ML-r2SCAN meta-GGA gives Ru7Ta18 (I4/mmm) an rms band velocity at the Fermi level of 4.72 ×10⁵ m/s.